Estimates, from a fitted model

Input parameters for ScNi₃Ir₀.₀₉C₀.₉₁ (scandium nickel iridium carbide): ML-estimated hardness = 5.9 GPa